Q: What does ML-r2SCAN+rVV10 give for intermetallic K2LiBi (Cmcm) (at T = 300 K)?
A: The frequency ω at which the normalized cumulative κL reaches 90% is 68.7 cm^-1.

Task: estimate the ML-r2SCAN+rVV10 result for Rb3LiU2Se6 (rubidium lithium uranium selenide) (C2/m).
Answer: elastic stiffness C11 58 GPa

Task: estimate the ML-r2SCAN result for Cu6Ni15Ag4Ge10 (copper nickel silver germanide) (Fmm2).
Answer: μ0M 0.022 T

Q: What does ML-r2SCAN give for ScCo2Ge (scandium cobalt germanide) (P63/mmc)?
A: The volume is 14.1 Å^3/atom.

Q: What does ML-r2SCAN give for Ta3VB8 (P6/mmm)?
A: The Young's modulus is 523 GPa.

Q: What does ML-r2SCAN+rVV10 shifted to the HSE06 gap give for YKTeSe (R3m)?
A: The index of refraction at 589 nm is 2.60.

Task: estimate the ML-r2SCAN result for NbCoNiSe (niobium cobalt nickel selenide) (Pm).
Answer: electronic DOS g(EF) 0.273 per eV per atom

Task: estimate the ML-r2SCAN+rVV10 result for Te14H12CuN2O6 (P21/c).
Answer: hole density-of-states effective mass 2.84 mₑ

Task: estimate the ML-r2SCAN+rVV10 with HSE06 band edges result for O_Se in NdSe (neodymium selenide) (P63/mmc) (at the chemical potential limit most favorable to the defect) (remark: further charges may be stable).
Answer: formation energy E_f of the defect with charge -1 for a Fermi level at the top of the valence band 2.70 eV

Q: What does ML-r2SCAN give for In5TlHg2Si2As2P8 (P-421m)?
A: The net magnetic moment μ is 0.000 Bohr magnetons per atom.

Q: What does ML-HSE06 + spin-orbit coupling give for the interface of Ga0.5In0.5As with In0.8125Al0.1875As0.75P0.25 grown on GaSb(001)?
A: The predicted bandgap of In0.5Ga0.5As is 0.272 eV.

Task: estimate the ML-r2SCAN+rVV10 shifted to the HSE06 gap result for K4Ta2Se11 (potassium tantalum selenide) (P2/m).
Answer: optical absorption edge at 10 μm⁻¹ (direct transitions only) 2.41 eV